Q: What does ML-r2SCAN+rVV10 give for the (211) facet of Na3InSb2 (Ibam)?
A: The surface energy σ is 0.43 J m⁻².

Q: What does ML-r2SCAN+rVV10 give for the C40-structured NbSi2 (11−21)–Ru (0001) interface (remark: this method failed a lab check)?
A: The work of interfacial separation per unit area is 4.78 J m⁻².

Q: What does ML-r²SCAN give for Ti2V4In3C3 (C2/c)?
A: The free-carrier plasma frequency is 2.26 eV.

Task: estimate the ML-r²SCAN result for CaLaMgCuS4 (Pc) (remark: without LO-TO splitting).
Answer: highest phonon wavenumber at q = 0 (without LO–TO splitting) 353 cm^-1

Task: estimate the ML-HSE06 result for Sr2Zn9InPSe11 (P21).
Answer: formation energy per atom -1.00 eV atom⁻¹

Task: estimate the ML model of the study of a defect (r2SCAN+rVV10, against HSE06's band edges) result for interstitial F in AgAuS2 (P4) (remark: further charges may be stable).
Answer: energy of formation of the defect with the Fermi energy at the gap centre, in the growth limit that favours it 0.88 eV

Task: estimate the ML-r2SCAN with HSE06's shift result for amorphous Zr55Hf30Al15 oxynitride with 50% N (remark: a learned potential made the glass; this method failed a lab check).
Answer: estimated Tauc gap energy ET 3.15 eV

Task: estimate the ML-HSE06, on the structure from r2SCAN+U result for double perovskite Sc2NiMnO6.
Answer: electronic contribution to the dielectric constant 5.53

Task: estimate the ML-r²SCAN result for the (102) facet of BaSc2FeO5 (I4/mcm) (from the bulk band edges).
Answer: ionization potential 3.25 eV

Task: estimate the ML-r²SCAN result for CsRb2AgF4 (Cmcm).
Answer: estimated Eg 3.38 eV

Task: estimate the ML-r²SCAN result for SmVZnSbPd5 (P63/mmc).
Answer: formation energy per atom -0.60 eV atom⁻¹

Q: What does ML-r²SCAN give for the Ni2Ga3/CdTe (001) interface?
A: The interface energy is 1.06 J m⁻².

Q: What does ML-r2SCAN with HSE06 band edges give for the point defect F_O in orthorhombic perovskite YScO3 (optimal growth conditions for forming the defect) (remark: further charges may be stable)?
A: The ΔHf (EF = E_VBM + Eg/2) is -0.93 eV.

Q: What does ML-r²SCAN give for amorphous SiO2/HfO2 with an oxide layer of 75% Pa and 25% Sn (remark: a learned potential made the glass; this method failed a lab check; the HfO2 is largely crystalline)?
A: The Vth shift is -0.227 V.

Q: What does an ML model of a dielectric-dependent hybrid + spin-orbit coupling give for LaScO3/CaTiO3 on AgNbO3(001) (remark: this method failed a lab check)?
A: The barrier height for holes going from LaScO3 to CaTiO3 is -0.02 eV.

Q: What does ML-r2SCAN with HSE06 band edges give for the point defect Lu_i in LuSbO4 (P212121) (remark: further charges may be stable)?
A: The (0/-) acceptor level above the valence band is 4.18 eV.

Q: What does ML-r2SCAN+rVV10 with HSE06 band edges give for Cmcm NiB (010) deposited on Fm-3m Mg2Si (111) (remark: this method failed a lab check)?
A: The electron Schottky barrier is 0.17 eV.

Task: estimate the ML-r²SCAN result for the (101) facet of LaHfScO5 (P-1) (from the bulk band edges).
Answer: ionization potential 6.27 eV

Q: What does ML-r2SCAN+rVV10 give for Ag3Bi3TiS8 (R-3m)?
A: The r2SCAN-BTE orientationally averaged lattice thermal conductivity at 300 K in the isotopically pure limit is 0.76 W m⁻¹ K⁻¹.

Q: What does ML-r2SCAN with HSE06's shift give for amorphous Ta–La–Al–O (17.5 at.% Ta, 13.5 at.% La, 2 at.% Al and 67 at.% O) (remark: a learned potential made the glass; this method failed a lab check)?
A: The estimated Tauc gap energy ET is 5.05 eV.

Task: estimate the ML-r2SCAN with HSE06 band edges result for the point defect Si_Be in BaBeSiSe4 (Ama2) (optimal growth conditions for forming the defect) (remark: further charges may be stable).
Answer: ΔHf (EF = E_VBM + Eg/2) 1.30 eV

Q: What does ML-r²SCAN give for CrNiRuAl (F-43m)?
A: The resistivity ρ at 300 K is 61 uOhm cm.

Task: estimate the ML-r2SCAN+D3 result for amorphous SiSbTeSe (atomic ratio Si:Sb:Te:Se = 16:5:43:36) (remark: a learned potential made the glass).
Answer: estimated electronic band gap ignoring tail states 1.30 eV

Q: What does ML-DD-r2SCANH with spin-orbit coupling give for Ca7Sn16IrO32 (P1)?
A: The estimated Eg is 2.34 eV.